Neural-network predictions for real and hypothetical materials (not calculations):

Task: estimate the ML-r²SCAN result for GaMo/a-HfO2, with 7 interfacial O atoms per nm² (remark: a learned potential made the glass).
Answer: unrelaxed work of separation 2.61 J/m²

Task: estimate the ML-r²SCAN result for largely disordered Al on amorphous ZrO2 (remark: a learned potential made the glass).
Answer: unrelaxed work of separation 2.26 J/m²

Task: estimate the ML-r²SCAN result for crystalline Zr/a-HfSiO4 (remark: a learned potential made the glass).
Answer: unrelaxed work of separation 3.08 J/m²

Task: estimate the ML-r²SCAN result for Ir3V/a-Al2O3, with 2 interfacial O atoms per nm² (remark: a learned potential made the glass).
Answer: unrelaxed work of separation 2.02 J/m²

Task: estimate the ML-r²SCAN result for Cr3Sb/a-SiO2 (remark: a learned potential made the glass).
Answer: unrelaxed work of separation 0.10 J/m²

Q: What does ML-r²SCAN give for CoIr/a-ZrO2, with 4.5 interfacial O atoms per nm² (remark: a learned potential made the glass)?
A: The unrelaxed work of separation is 2.37 J/m².

Task: estimate the ML-r²SCAN result for Ni3Be/a-HfO2 (remark: a learned potential made the glass).
Answer: unrelaxed work of separation 2.44 J/m²

Task: estimate the ML-r²SCAN result for crystalline La/a-ZrO2 (remark: a learned potential made the glass).
Answer: unrelaxed work of separation 4.03 J/m²

Q: What does ML-r²SCAN give for Hf3Ni/a-HfSiO4, with 4.5 interfacial O atoms per nm² (remark: a learned potential made the glass)?
A: The unrelaxed work of separation is 2.61 J/m².

Q: What does ML-r²SCAN give for TcSi/a-HfO2 (remark: a learned potential made the glass)?
A: The unrelaxed work of separation is 1.53 J/m².

Task: estimate the ML-r²SCAN result for crystalline AlTa on amorphous SiO2 (remark: a learned potential made the glass).
Answer: unrelaxed work of separation 1.72 J/m²

Q: What does ML-r²SCAN give for LuSn/a-Al2O3 (remark: a learned potential made the glass)?
A: The unrelaxed work of separation is 2.14 J/m².

Q: What does ML-r²SCAN give for Zr3Mo/a-HfSiO4 (remark: a learned potential made the glass)?
A: The unrelaxed work of separation is 2.71 J/m².

Q: What does ML-r²SCAN give for crystalline W3TaN4/a-HfSiO4 (remark: a learned potential made the glass)?
A: The unrelaxed work of separation is 0.75 J/m².

Q: What does ML-r²SCAN give for largely disordered BeTi/a-Al2O3 (remark: a learned potential made the glass)?
A: The unrelaxed work of separation is 4.01 J/m².

Task: estimate the ML-r²SCAN result for largely disordered Hf3Pd on amorphous Al2O3 (remark: a learned potential made the glass).
Answer: unrelaxed work of separation 4.07 J/m²